Estimates for ideal, clean interfaces

the cubic Ba3SnO(111)/cubic Pt(111) interface was studied in estimated r²SCAN+rVV10, where its interfacial work of separation equals 3.15 J/m2.
the cubic Mo3Ga(111)/cubic Si(111) interface was studied in estimated r²SCAN+rVV10 (remark: this method failed a lab check: work of separation), where its interfacial work of separation equals 4.22 J/m2.
Within estimated r²SCAN+rVV10, P6/mmm SrPd5(0001) on I4/mcm CuAl2(110) is found to have an interfacial work of separation of 4.18 J/m2.
Within estimated r²SCAN+rVV10, the orthorhombic ZrSi(010)/hexagonal Pd2Ge(11-21) interface is found to have an interfacial work of separation of 2.45 J/m2.